Machine-learning estimates for real and hypothetical materials

ML-r2SCAN gives Cs3B6O10Cl (R3m) (remark: without LO-TO splitting) a top zone-centre optical mode of 1444 1/cm.

ML-r2SCAN predicts that hexagonal Sm₉In₃FePt₂S₂₁ (P6₃) (remark: without LO-TO splitting) has a top zone-centre optical mode of 381 1/cm.

ML-r²SCAN+rVV10 gives Ba2PaP4 (P2/m) (remark: without LO-TO splitting) a top zone-centre optical mode of 434 1/cm.

ML-r²SCAN+U predicts that orthorhombic NiSeO₄ (Pmn2₁) (remark: without LO-TO splitting) has a top zone-centre optical mode of 914 1/cm.

ML-r2SCAN predicts that monoclinic AlSi₄C₄N (P2₁) (remark: without LO-TO splitting) has a top zone-centre optical mode of 926 1/cm.

ML-r²SCAN+rVV10 gives Ga3InN4 (I-42m) (remark: without LO-TO splitting) a top zone-centre optical mode of 668 1/cm.

ML-r²SCAN+rVV10 gives Cu2CdGeTe2S2 (Fmm2) (remark: without LO-TO splitting) a top zone-centre optical mode of 328 1/cm.

ML-r²SCAN+rVV10 predicts that Ba2SiSe2Te2 (P21/m) (remark: without LO-TO splitting) has a top zone-centre optical mode of 417 1/cm.

ML-r2SCAN gives Tb2SiS4Se (Pbcm) (remark: without LO-TO splitting) a top zone-centre optical mode of 550 1/cm.

ML-r²SCAN+rVV10 predicts that FrKRb2At5 (P-42m) (remark: without LO-TO splitting) has a top zone-centre optical mode of 132 1/cm.

ML-r2SCAN gives cubic CsGd₂BiS₂O₁₀ (Pa3̄) (remark: without LO-TO splitting) a top zone-centre optical mode of 1093 1/cm.

ML-r²SCAN+rVV10 predicts that CsLuZnS3 (Cmcm) (remark: without LO-TO splitting) has a top zone-centre optical mode of 341 1/cm.

ML-r2SCAN gives BiAs3O9 (P-62m) (remark: without LO-TO splitting) a top zone-centre optical mode of 937 1/cm.

ML-r²SCAN+U gives cubic palladium iron selenide Pd₃FeSe₄ (P4̄3m) (remark: without LO-TO splitting) a top zone-centre optical mode of 263 1/cm.

ML-r2SCAN gives tetragonal intermetallic ScZnSn₂ (P4/nmm) (remark: without LO-TO splitting) a top zone-centre optical mode of 209 1/cm.

ML-r2SCAN gives orthorhombic copper tungsten oxide Cu₂WO₆ (Fddd) (remark: without LO-TO splitting) a top zone-centre optical mode of 899 1/cm.

ML-r2SCAN gives trigonal ordered W₀.₅Mo₀.₅Se₁.₅S₀.₅ (P3m1) (remark: without LO-TO splitting) a top zone-centre optical mode of 420 1/cm.

ML-r2SCAN predicts that orthorhombic sodium beryllium oxide Na₂BeO₂ (Fmmm) (remark: without LO-TO splitting) has a top zone-centre optical mode of 1034 1/cm.

ML-r2SCAN gives trigonal La₃Ga₅SiO₁₄ (P3) (remark: without LO-TO splitting) a top zone-centre optical mode of 941 1/cm.

ML-HSEsol gives orthorhombic magnesium hafnium tin sulfide MgHf₂SnS₆ (Pmn2₁) (remark: without LO-TO splitting) a top zone-centre optical mode of 382 1/cm.

ML-r²SCAN+rVV10 gives TlPbInCl6 (P312) (remark: without LO-TO splitting) a top zone-centre optical mode of 270 1/cm.

ML-r²SCAN+U gives triclinic scandium titanium oxide ScTi₃O₈ (P1̄) (remark: without LO-TO splitting) a top zone-centre optical mode of 839 1/cm.

ML-r2SCAN gives orthorhombic aluminum magnesium vanadium nitride AlMg₂VN₄ (Pmn2₁) (remark: without LO-TO splitting) a top zone-centre optical mode of 866 1/cm.

ML-r²SCAN+rVV10 predicts that rhombohedral rubidium neodymium sulfide RbNdS₂ (R3̄m) (remark: without LO-TO splitting) has a top zone-centre optical mode of 263 1/cm.

ML-r²SCAN+rVV10 gives trigonal ordered W₀.₂₅Mo₀.₇₅SeS (P3m1) (remark: without LO-TO splitting) a top zone-centre optical mode of 455 1/cm.

ML-r2SCAN predicts that CuCrTeO6 (P42nm) (remark: without LO-TO splitting) has a top zone-centre optical mode of 723 1/cm.

ML-r²SCAN+rVV10 predicts that monoclinic CaY₂Te₂Se₂ (P2/m) (remark: without LO-TO splitting) has a top zone-centre optical mode of 221 1/cm.

ML-r²SCAN+rVV10 gives orthorhombic lanthanum thulium sulfide LaTmS₃ (Pnma) (remark: without LO-TO splitting) a top zone-centre optical mode of 335 1/cm.

ML-r2SCAN predicts that LaCoCuGe2 (R-3) (remark: without LO-TO splitting) has a top zone-centre optical mode of 254 1/cm.

ML-r2SCAN gives monoclinic NbV₃NiBC₄ (Cm) (remark: without LO-TO splitting) a top zone-centre optical mode of 826 1/cm.

ML-r2SCAN gives monoclinic MgGe(NO₄)₂ (Cc) (remark: without LO-TO splitting) a top zone-centre optical mode of 1432 1/cm.

ML-r2SCAN gives orthorhombic strontium lithium lead oxide Sr₁₅Li₆Pb₂O₂₂ (Pbcm) (remark: without LO-TO splitting) a top zone-centre optical mode of 613 1/cm.